Estimated by a model fitted to DFT

ML-estimated HSE06 gives As on O's site next to N on O's site in rutile SnO2 [P42/mnm] (remark: shallow levels aren't counted) a transition level above valence band (+2/0) of 2.15 eV.
ML-estimated HSE06 gives the Hf–vacancy complex (Hf_Sc–V_Sc) in cubic Sc₂O₃ [Ia3̄, cubic] a binding energy (positive if they attract) (Hf_Sc(+1) + v_Sc(-3) → Hf_Sc–v_Sc(-2)) of 0.98 eV.
estimated HSE06 gives the Na–K complex (Na_Si–Kᵢ) in α-quartz SiO₂ [P3₂21, trigonal] a binding energy (positive if they attract) (Fermi level at the valence band's top) of -0.15 eV.
ML-estimated r²SCAN gives Ge migration by the vacancy mechanism in TiC [Fm-3m] (rock-salt, on Ti's site, paired with a vacancy of Ti) a migration barrier of 4.83 eV.